Surrogate-model predictions

Task: estimate the ML-predicted r²SCAN result for interstitial gallium diffusion in ZnTe [F-43m, cubic] (zinc-blende, singly positive).
Answer: migration barrier 0.99 eV

Task: estimate the ML-estimated HSE06 result for interstitial scandium diffusion in SnO [P4/nmm, tetragonal] (tetragonal, triply positive).
Answer: migration barrier 0.92 eV

Q: What does ML-estimated r²SCAN give for interstitial phosphorus diffusion in GeO2 [P3121, trigonal] (α-quartz, singly positive)?
A: The migration barrier is 1.44 eV.

Task: estimate the ML-HSE06 result for Zn migration by the interstitial mechanism in ZrO2 [P21/c] (monoclinic, charge +2).
Answer: migration barrier 2.18 eV

Q: What does ML-estimated HSE06 give for interstitial iodine diffusion in TiO2 [P42/mnm, tetragonal] (rutile, singly positive)?
A: The migration barrier is 1.13 eV.

Q: What does ML-predicted HSE06 give for Ag migration by the vacancy mechanism in BAs [F-43m] (zinc-blende, on B's site, paired with a vacancy of B, charge +1)?
A: The migration barrier is 3.46 eV.

Task: estimate the estimated r²SCAN result for La migration by the interstitial mechanism in BeO [P63mc] (wurtzite, charge +3).
Answer: migration barrier 2.59 eV

Q: What does ML-predicted HSE06 give for interstitial phosphorus diffusion in GaSb [F-43m, cubic] (zinc-blende, singly negative)?
A: The migration barrier is 0.84 eV.

Q: What does ML-estimated HSE06 give for vacancy-mediated scandium diffusion on the zinc sublattice in ZnSe [F-43m, cubic] (zinc-blende, singly negative)?
A: The migration barrier is 1.48 eV.

Task: estimate the ML-estimated r²SCAN result for interstitial germanium diffusion in SnO2 [P42/mnm, tetragonal] (rutile, net charge +4).
Answer: migration barrier 0.54 eV

Q: What does ML-HSE06 give for vacancy-mediated lanthanum diffusion on the silicon sublattice in SiC [F-43m, cubic] (3C, triply positive)?
A: The migration barrier is 5.76 eV.

Q: What does surrogate r²SCAN give for interstitial cadmium diffusion in Sc2O3 [Ia-3, cubic] (bixbyite, net charge 0)?
A: The migration barrier is 1.21 eV.

Task: estimate the surrogate r²SCAN result for interstitial silicon diffusion in GaP [F-43m, cubic] (zinc-blende, net charge +4).
Answer: migration barrier 1.95 eV

Q: What does ML-estimated HSE06 give for N migration by the interstitial mechanism in AlAs [F-43m] (zinc-blende, charge -2)?
A: The migration barrier is 1.59 eV.

Task: estimate the ML-r²SCAN result for vacancy-mediated bromine diffusion on the oxygen sublattice in HfSiO4 [I41/amd, tetragonal] (zircon-type, singly positive).
Answer: migration barrier 4.33 eV

Q: What does estimated r²SCAN give for vacancy-mediated fluorine diffusion on the tungsten sublattice in W [Im-3m, cubic] (bcc)?
A: The migration barrier is 1.61 eV.

Q: What does ML-HSE06 give for interstitial vanadium diffusion in LiTaO3 [R3c, rhombohedral] (rhombohedral, triply positive)?
A: The migration barrier is 2.26 eV.

Task: estimate the ML-estimated r²SCAN result for interstitial antimony diffusion in LaAlO3 [R-3c, rhombohedral] (rhombohedral, singly positive).
Answer: migration barrier 1.07 eV

Q: What does estimated HSE06 give for Ru migration by the interstitial mechanism in Ge [Fd-3m] (diamond-cubic, charge +1)?
A: The migration barrier is 0.65 eV.

Task: estimate the ML-HSE06 result for interstitial platinum diffusion in BN [F-43m, cubic] (zinc-blende, net charge 0).
Answer: migration barrier 1.52 eV

Q: What does surrogate r²SCAN give for Sb migration by the interstitial mechanism in ZrSiO4 [I41/amd] (zircon-type, charge 0)?
A: The migration barrier is 0.39 eV.

Q: What does surrogate r²SCAN give for interstitial iron diffusion in MgO [Fm-3m, cubic] (rock-salt, singly positive)?
A: The migration barrier is 0.29 eV.

Q: What does estimated r²SCAN give for interstitial palladium diffusion in HfO2 [P21/c, monoclinic] (monoclinic, net charge 0)?
A: The migration barrier is 2.34 eV.

Q: What does ML-HSE06 give for vacancy-mediated carbon diffusion on the phosphorus sublattice in InP [F-43m, cubic] (zinc-blende, doubly positive)?
A: The migration barrier is 2.19 eV.

Task: estimate the estimated r²SCAN result for interstitial tin diffusion in Si [Fd-3m, cubic] (diamond-cubic, singly positive).
Answer: migration barrier 1.12 eV

Q: What does ML-r²SCAN give for interstitial hydrogen diffusion in ordered In0.5Ga0.5As [P-4m2, tetragonal] (ordered zinc-blende, singly negative)?
A: The migration barrier is 0.72 eV.

Q: What does ML-r²SCAN give for interstitial zirconium diffusion in Si3N4 [P63/m, hexagonal] (β-phase, net charge +4)?
A: The migration barrier is 0.66 eV.

Task: estimate the estimated r²SCAN result for interstitial nickel diffusion in MoS2 [P63/mmc, hexagonal] (bulk 2H, doubly positive).
Answer: migration barrier 1.08 eV

Q: What does surrogate r²SCAN give for vacancy-mediated strontium diffusion on the nitrogen sublattice in TiN [Fm-3m, cubic] (rock-salt)?
A: The migration barrier is 3.5 eV.

Task: estimate the estimated r²SCAN result for H migration by the vacancy mechanism in TaN [P-6m2] (WC-type, on Ta's site, paired with a vacancy of Ta).
Answer: migration barrier 2.84 eV

Task: estimate the ML-r²SCAN result for interstitial arsenic diffusion in GaN [P63mc, hexagonal] (wurtzite, singly positive).
Answer: migration barrier 0.86 eV

Task: estimate the surrogate HSE06 result for Ge migration by the interstitial mechanism in WSe2 [P63/mmc] (bulk 2H, charge 0).
Answer: migration barrier 1 eV